Calculated results with some random noise added

{"formula": "silicon", "case": "Al at a Si site paired with a Na_i interstitial", "xc": "approximate HSE06", "binding energy for all-neutral constituents [eV]": 1.51}